Values estimated by a neural network for known or invented materials (not simulated directly).

Task: estimate the ML-r2SCAN and HSE06 result for AuGeNbO₅ (space group P-1, triclinic).
Answer: integrated intensity of the strongest infrared absorption band 1938 km/mol